Crystal	Space group	Theory	Remark	Estimated electronic band gap [eV]
TiPtW2O8	P42/mmc, no. 131	ML-GW (G₀W₀@HSE06)	-	1.09
TiNi5As	P4/mmm, no. 123	ML-HSE06	-	0.00
RbCrFeCo3Au2O12	P2/m, no. 10	ML-HSE06	-	1.68
SrHg4O5	I4/m, no. 87	ML-HSE06	-	0.23
BaSe	P63mc	ML-GW (G₀W₀@r²SCAN)	-	3.77
LiCrV2S4	P3m1, no. 156	ML-HSE06	-	0.97
NiCo3P4	Pm	ML-HSE06	-	0.00
Hf2Zr7Ti14SnO48	Pnma, no. 62	ML-HSE06	-	4.25
ScTa3O9	C2/c, no. 15	ML-HSE06	-	5.76
AgZnInSe3	Cc, no. 9	ML-HSE06	-	1.16
ordered Ga0.5In1.5Te3	Imm2, no. 44	ML-G0W0 with spin-orbit coupling	-	1.17
Sm3Cd2AsSe7S	Cmc21	ML-HSE06	4f levels left out	1.75
ordered Hf0.5Ti0.5O2	P21212, no. 18	ML-DD-RSH-CAM with spin-orbit coupling	-	5.23
Ba6Sr2Te3H4O3	Cm, no. 8	ML-HSE06	-	3.17
Y2SnSe4	C2/m, no. 12	ML-HSE06	-	1.38
CuTa2O6	P21/m, no. 11	ML-HSE06	-	3.74
CaIr2O5	P2/m, no. 10	ML-HSE06	-	0.04
NaCeCl5	C2/c	ML-HSE06	-	2.86
Sr3ZnTa2O9	P-3m1, no. 164	ML-HSE06	-	4.99
Ba4Ta3InMo2O14	P2	ML-GW (G₀W₀@HSE06)	-	1.66
MgGaO(PO4)	C2/c, no. 15	ML-HSE06	-	5.92
CaAg2SnSe4	I222, no. 23	ML-HSE06	-	0.63
Na3(HSeO4)(SeO4)	C2/c, no. 15	ML-HSE06	-	5.78
CsGa2H3P2O10	P-1, no. 2	ML-HSE06	-	6.51
Hf2Ti7Nb2ZnO24	R3, no. 146	ML-HSE06	-	4.44
NaMg6Sn2P4Se6	P-1, no. 2	ML-HSE06	-	0.96
C14H14Br4O6	P-1, no. 2	ML-HSE06	-	3.95
C22F32Br6O6	P-1	ML-HSE06	-	3.01
CoNi6Cu	R-3m	ML-HSE06	-	0.00
Ca3Al2AsO9	I4/mmm, no. 139	ML-HSE06	-	0.00
Ca3Mg2O2N2	R-3m	ML-HSE06	-	3.55
La4ZnOS6	C2/m, no. 12	ML-HSE06	-	2.66